Machine-learning estimates, not calculations

crystal	method	remark	result
diplatinum silicide (112) (I4/mmm)/gallium phosphate (101̄2) (P3₁21) interface	ML-r2SCAN+rVV10	this method failed a lab check: work of separation	work of interfacial separation 1.26 J/m^2
aluminum phosphate (101̄2) covered by yttrium(0001)	ML-r2SCAN+rVV10	this method failed a lab check: a work of adhesion's change between two substrates	work of separation (WoS) 1.94 J/m^2